{"compound": "VMg2MnB4", "space_group": "Pmm2", "method": "ML-DFT-r2SCAN", "ωp [eV]": 2.82}
{"compound": "monoclinic Sc6InAs2Se3", "space_group": "C2/m, No. 12", "method": "ML-DFT-r2SCAN", "ωp [eV]": 2.91}
{"compound": "tetragonal intermetallic La2Pt3Ga4Sn", "space_group": "P-4m2, No. 115", "method": "ML-DFT-r2SCAN", "ωp [eV]": 4.28}
{"compound": "tetragonal intermetallic Y5Pd4Ga", "space_group": "P4/mmm, No. 123", "method": "ML-DFT-r2SCAN", "ωp [eV]": 4.83}
{"compound": "cubic strontium monosilicide (SrSi)", "space_group": "Pm-3m, No. 221", "method": "ML-DFT-r2SCAN", "unscreened plasma frequency ωp from the r²SCAN functional [eV]": 3.67}
{"compound": "tetragonal intermetallic Y5NiZn4", "space_group": "P4/mmm, No. 123", "method": "ML-DFT-r2SCAN", "ωp [eV]": 3.84}
{"compound": "monoclinic intermetallic Sc2Ti", "space_group": "C2/m, No. 12", "method": "ML-DFT-r2SCAN", "ωp [eV]": 1.84}
{"compound": "CaNbRu2", "space_group": "P4/mmm", "method": "ML-DFT-r2SCAN", "ωp [eV]": 5.03}
{"compound": "tetragonal intermetallic V4W4Cr", "space_group": "I4/mmm, No. 139", "method": "ML-DFT-r2SCAN", "ωp [eV]": 5.76}
{"compound": "orthorhombic magnesium aluminum iron boride (MgAl2Fe6B12)", "space_group": "P2_12_12, No. 18", "method": "ML-DFT-r2SCAN", "ωp [eV]": 1.50}
{"compound": "HgRh3O6", "space_group": "Cmmm", "method": "ML-DFT-r2SCAN", "ωp [eV]": 2.11}
{"compound": "cubic intermetallic CoZn4", "space_group": "P2_13, No. 198", "method": "ML-DFT-r2SCAN", "ωp [eV]": 2.77}
{"compound": "cubic intermetallic Y12Pd6Nb", "space_group": "Im-3, No. 204", "method": "ML-DFT-r2SCAN", "ωp [eV]": 1.64}
{"compound": "hexagonal intermetallic Zr5Sn3Au", "space_group": "P6_3/mcm, No. 193", "method": "ML-DFT-r2SCAN", "ωp [eV]": 2.72}
{"compound": "WIr3", "space_group": "Pmmn", "method": "ML-DFT-r2SCAN", "ωp [eV]": 4.57}
{"compound": "CaHf2Sr3", "space_group": "P4/mmm", "method": "ML-DFT-r2SCAN", "ωp [eV]": 2.27}
{"compound": "orthorhombic aluminum cobalt silicide (Al2Co4Si5)", "space_group": "Ibam, No. 72", "method": "ML-DFT-r2SCAN", "ωp [eV]": 2.59}
{"compound": "monoclinic intermetallic Y4CoAu", "space_group": "C2/c, No. 15", "method": "ML-DFT-r2SCAN", "ωp [eV]": 1.79}
{"compound": "rhombohedral intermetallic Ti3TaFe8", "space_group": "R3m, No. 160", "method": "ML-DFT-r2SCAN", "ωp [eV]": 3.48}
{"compound": "cubic B3SnN", "space_group": "Pm-3m, No. 221", "method": "ML-DFT-r2SCAN", "ωp [eV]": 6.82}
{"compound": "tetragonal intermetallic YScMo2", "space_group": "P4mm, No. 99", "method": "ML-DFT-r2SCAN", "ωp [eV]": 3.55}
{"compound": "monoclinic vanadium iron carbide (V15FeC8)", "space_group": "Cm, No. 8", "method": "ML-DFT-r2SCAN", "ωp [eV]": 1.92}
{"compound": "Fr3Yb3TiNiTe10", "space_group": "Pnma", "method": "ML-r2SCAN+rVV10", "ωp [eV]": 1.11}
{"compound": "tetragonal intermetallic Ba3Al7GaRh", "space_group": "P4/mmm, No. 123", "method": "ML-DFT-r2SCAN", "ωp [eV]": 2.66}
{"compound": "orthorhombic intermetallic NbWCo2", "space_group": "Pbcm, No. 57", "method": "ML-DFT-r2SCAN", "ωp [eV]": 3.11}
{"compound": "cubic lutetium iridium germanide (Lu4Ir7Ge6)", "space_group": "Im-3m, No. 229", "method": "ML-DFT-r2SCAN", "ωp [eV]": 2.64}
{"compound": "orthorhombic Mg7Ge8Bi16Au49", "space_group": "Amm2, No. 38", "method": "ML-r2SCAN, from the Fermi surface", "mean plasma frequency [eV]": 3.43}
{"compound": "La2Rh3IrLi4", "space_group": "P-4m2", "method": "ML-DFT-r2SCAN", "ωp [eV]": 3.24}
{"compound": "orthorhombic potassium zirconium selenide (K4Zr3Se6)", "space_group": "Fdd2, No. 43", "method": "ML-r2SCAN+rVV10", "ωp [eV]": 0.93}
{"compound": "orthorhombic intermetallic Sc3Ru3Al", "space_group": "Cmcm, No. 63", "method": "ML-DFT-r2SCAN", "ωp [eV]": 2.82}
{"compound": "trigonal Np3ScAl10In21Ag2", "space_group": "P-3m1, No. 164", "method": "ML-DFT-r2SCAN", "ωp [eV]": 3.28}
{"compound": "triclinic Y2C3Sb", "space_group": "P-1, No. 2", "method": "ML-DFT-r2SCAN", "ωp [eV]": 3.13}